Within ML-r2SCAN meta-GGA, CoPd2S [P4/nmm] is found to have an estimated band gap of 0.00 eV.
Within ML-r²SCAN+rVV10, AsV2Te4 [Fd-3m] is found to have an estimated band gap of 0.00 eV.
Sr2Ta3Sn3Au [P21/m] was studied in ML-r2SCAN meta-GGA, where its estimated band gap equals 0.00 eV.
UGeF6 [R-3] was studied in ML-r²SCAN+U, where its estimated band gap equals 2.09 eV.
Ba3PtGa [P21/m] was studied in ML-r²SCAN+rVV10, where its estimated band gap equals 0.00 eV.
NiFe2SnO6 [Pnnm] was studied in ML-r²SCAN+U, where its estimated band gap equals 2.12 eV.
Within ML-r2SCAN meta-GGA, CaAu2Sb2 [P4/nmm] is found to have an estimated band gap of 0.00 eV.
Within ML-r2SCAN meta-GGA, PuGa3Si2 [P6/mmm] is found to have an estimated band gap of 0.00 eV.
V5Pd4As4 [I4/m] was studied in ML-r2SCAN meta-GGA, where its estimated band gap equals 0.00 eV.
Within ML-r2SCAN meta-GGA, RuAu2Zn5 [I4/mmm] is found to have an estimated band gap of 0.00 eV.
Within ML-r²SCAN+U, LiFeSeO4 [I212121] is found to have an estimated band gap of 2.47 eV.
Within ML-r2SCAN meta-GGA, Hf2InN [P3m1] is found to have an estimated band gap of 0.00 eV.
ThBiSb [I4/mmm] was studied in ML-r²SCAN+rVV10, where its estimated band gap equals 0.00 eV.
Within ML-r²SCAN+rVV10, Ca6As2N [P-1] is found to have an estimated band gap of 0.00 eV.
Ba8Ag2O [P1] was studied in ML-r²SCAN+rVV10, where its estimated band gap equals 0.00 eV.
Within ML-r2SCAN meta-GGA, Li3LaNp2S6 [C2/m] is found to have an estimated band gap of 0.70 eV.